formula & space group & method & high-frequency relative permittivity \\
\hline
O5 Rb4 W1 & P-1 & ML-DFT-r2SCAN & 2.9 \\
O8 Sr2 Ti3 & P4bm & ML-DFT-r2SCAN & 4.3 \\
F1 Mg1 Nb1 O3 & P-1 & ML-r²SCAN and HSE06 & 3.2 \\
O4 Se1 Zr1 & P212121 & ML-DFT-r2SCAN & 3.7 \\